ML estimates

At the ML-DFT (r2SCAN) level, the Zr₁₅TiO₃₂ (01-1) surface (No. 1) shows an E_surf of 1.33 J/m^2.

According to ML-r2SCAN+rVV10, the Zn₅W₃ (102) surface (No. 123) has an E_surf of 2.11 J/m^2.